rhombohedral Sr4SnO6 (R-3c) was studied in ML-r2SCAN+rVV10, where its estimated band-gap energy equals 3.8 eV. Within ML-r2SCAN, the (110) facet of tetragonal Ho5Ni2Bi (I4/mcm) is found to have an oxygen adsorption energy calculated with the r²SCAN functional of -3.5 eV. Within ML-r2SCAN+rVV10 with HSE06 band edges, Pnma NaMgF3(010) on F-43m SiC(110) is found to have a band offset VBM(NaMgF3) − VBM(SiC) of -5.5 eV. Within ML-RPBE, the (211) facet of tetragonal LaPd4Ge2 (P42/mnm) is found to have a RPBE adsorption energy of N of 0.4 eV. amorphous SiO2/HfO2 with an oxide layer of 50% Gd and 50% Na was studied in ML-r2SCAN (remark: a learned potential made the glass; this method failed a lab check; the HfO2 is largely crystalline), where its V_th shift equals -1.10 V. Zr4TaC4 (I4/m) was studied in ML-r2SCAN+rVV10, where its estimated band-gap energy equals 0.0 eV. Within ML-r2SCAN, monoclinic Li2CeS3 (C2/c) is found to have an effective mass of electrons of 31 mₑ. GaAs(100) with a PbTi2 overlayer was studied in ML-r2SCAN, where its interfacial energy γ equals -0.2 J/m2. Within ML-HSE06, the (110) facet of tetragonal C12H12Br4Cu2N6 (I41md) (from the bulk band edges) is found to have an ionization energy of 6.2 eV. Within ML-HSE06, tetragonal NbAl2Fe2Cu (P-4) is found to have an estimated band-gap energy of 0.0 eV. diamond(100) with a Ta5Si3 overlayer was studied in ML-r2SCAN, where its interfacial energy γ equals 4.3 J/m2. tetragonal K2NbCl5F (I4mm) was studied in ML-r2SCAN+rVV10, where its estimated band-gap energy equals 0.9 eV.